Neural-network predictions for known or invented materials

[ML-r²SCAN] TaCrCo (space group Imma): interband ε2 (1.25 eV) = 41.7
[ML-r²SCAN] MgTaO3F (space group P21/m): r2SCAN gap without the coupling = 5.12 eV
[ML-r²SCAN] Th3C2Bi (space group P63/mmc): reflectance (550 nm) = 42.2 %
[ML-r²SCAN] BaLa2Pd2 (space group C2/m): interband ε2 (1.5 eV) = 19.1
[ML-r2SCAN shifted to the HSE06 gap] AgIn2Te3F (space group P21/m): refractive index at 589 nm = 3.61
[ML-r²SCAN] Sn6CSeO10 (space group P1): strongest infrared line = 1248 cm-1
[ML-r²SCAN] K2Zn8As3P3 (space group Cmcm): mean sound speed = 2.86 km/s
[ML-r²SCAN] TiNiAu2 (space group Pmmn): rms Fermi velocity = 3.85 ×10⁵ m/s